{"formula": "K2Zn3Bi2Se4O15", "sg": "P-62m", "case": "neutral O vacancy, O-rich", "xc": "ML-r2SCAN", "defect formation enthalpy ΔHf [eV]": 2.5}
{"formula": "Pb0.5Sr0.5SnO3/Pb0.5Sr0.5HfO3 heterostructure (substrate: NaTaO3(001))", "xc": "an ML model of a dielectric-dependent hybrid+SOC", "remark": "this method failed a lab check", "conduction band lineup (Sr0.5Pb0.5HfO3 measured from Sr0.5Pb0.5SnO3) [eV]": 0.7}
{"formula": "Al1 Cd2 O5 Sc1", "sg": "Ima2", "xc": "ML-r2SCAN", "high-frequency dielectric constant": 4.2}
{"formula": "Se0.58Si0.18Te0.15Ga0.09 glass", "xc": "an ML model of a learned potential", "mass per unit volume [g/cm3]": 3.9}